# Machine-learning estimates for materials that may not exist (not simulated directly)

ML-DFT (r2SCAN) gives GdCoB4 (Pbam) a magnetic moment per atom of 0.942 μB per atom.

ML-DFT (r2SCAN) gives YSn6Ga6 (Immm) an ε_2 at 633 nm of 31.4.

ML-DFT (r2SCAN) predicts that Sn3ZnEu6P8 (P6_422) has a resistivity scaling figure of merit ρλ for the best axis of 158 ×10⁻¹⁶ Ω m².

ML-r2SCAN+rVV10 predicts that AuIrTe4 (P2/m) has an absorptance averaged over the solar spectrum in the opaque limit of 47.4 %.